Estimates, from a fitted model

# ML-estimated static dielectric constant; ML-estimated formation enthalpy per atom [eV/atom]; ML-estimated optical dielectric constant
ZrCoO3, 18.3 -2.7 4.48
Fe$_3$GeI$_2$O$_{10}$, 12.7 -1.3 4.74
SCl6, 4.46 -0.29 3.50
Mn$_2$FeSi$_2$O$_7$, 9.3 -2.5 3.17
monoclinic CrH$_6$ClO$_4$ (C2/c, #15), 5.1 -1.3 2.68
Y$_{0.5}$Gd$_{0.5}$I$_3$, 7.1 -1.6 4.31
DyMn$_2$CrSb$_2$O$_{10}$, 16.2 -2.3 4.22
tetragonal Ba$_2$TbTa$_{0.1}$Nb$_{0.9}$Ce$_{0.018}$O$_{6.04}$ (I4/m, #87), 39.3 -3.4 4.46